Approximate values from a learned model for known or invented materials

ML-r2SCAN with HSE06 band edges run on MgCa₂C₆O₆P₆ [R3̄], sodium substituting for calcium (remark: further charges may be stable) finished: transition level above valence band (0/-1) = 0.90 eV
ML-r2SCAN run on Sc₇As₇Pt₁₄Au₂ [P1̄] finished: bulk modulus = 156 GPa
ML-PBEsol run on Bi₃Ba₅ (1 1 0) surface [C222₁] finished: surface energy = 0.48 J/m2
ML-r2SCAN run on NiO [Fm-3m], (100) surface finished: adsorption energy of H2O by r2SCAN = -0.56 eV